| Formula | Symmetry | Case | Functional | Remark | Result |
|---|---|---|---|---|---|
| TaSn2/Si(001) interface, with Al segregated at the interface | - | - | ML-r2SCAN | - | interface energy 1.0 J/m² |
| amorphous (HfO2)0.61(ZrO2)0.22(ZnO)0.17 | - | - | ML-r2SCAN with HSE06's shift | a learned potential made the glass; this method failed a lab check | estimated Tauc gap 5.2 eV |
| K3Hg8In3 | Immm | (001) slab | ML-r2SCAN+rVV10 | - | work function 3.1 eV |
| Pm2Ti2O7 | Fd-3m | - | ML-HSE06 | - | energy of formation -3.4 eV/atom |